Output of a DFT surrogate (not simulated directly).

Compound & Symmetry & System & Theory & Result \\
\hline
Y$_2$Mg$_8$ScTi(100) surface & C2/m, no. 12 & - & ML-r²SCAN & E$_{ad}$ of H using r²SCAN -0.77 eV \\
Pd$_2$AgAu(01$\bar{1}$8) surface & R3m, no. 160 & - & ML-RPBE & energy of hydrogen adsorption with the revised Perdew–Burke–Ernzerhof (RPBE) functional -0.25 eV \\
Nb3Te12W3Au2 & P212121 & (101) surface & ML-RPBE & energy of hydrogen adsorption with the revised Perdew–Burke–Ernzerhof (RPBE) functional -0.32 eV \\
Cu$_{16}$Hg$_7$MnGe$_8$S$_{32}$(010) surface & Cm, no. 8 & - & an ML model of the study of adsorption in HSE06 (starting from r²SCAN's structures) & CO adsorption energy (HSE06) -0.57 eV \\
Pd$_2$AlTe(10$\bar{1}$0) surface & P$\bar{6}$m2, no. 187 & - & ML-r²SCAN & adsorption energy of CO calculated with the r²SCAN functional -0.92 eV \\
Ir2In3 & P1 & (102) surface & ML-r²SCAN & E$_{ad}$ of S using r²SCAN -1.45 eV \\
Hf4TiN5 & I4/m & (001) surface & ML-RPBE & energy of hydrogen adsorption with the revised Perdew–Burke–Ernzerhof (RPBE) functional -0.38 eV \\
MoGaBa(001) surface & Pnma, no. 62 & - & ML-r²SCAN & E$_{ad}$ of O using r²SCAN -1.54 eV \\
Sr$_3$AgSi$_2$(100) surface & Pnma, no. 62 & - & an ML model of the study of adsorption in HSE06+D4 (starting from r²SCAN+rVV10's structures) & CO adsorption energy (HSE06+D4) -1.39 eV \\
LaMg$_2$Ir$_6$Au$_3$(111) surface & P4$_2$/mmc, no. 131 & - & ML-BEEF-vdW, on RPBE's structures & BEEF-vdW adsorption energy of OH -0.76 eV \\
LiHfFeAs(100) surface & F$\bar{4}$3m, no. 216 & - & ML-RPBE & energy of carbon adsorption with the revised Perdew–Burke–Ernzerhof (RPBE) functional 1.80 eV \\
Ta2SnPd2 & C2/m & (010) surface & ML-BEEF-vdW, on RPBE's structures & BEEF-vdW adsorption energy of CO -1.77 eV \\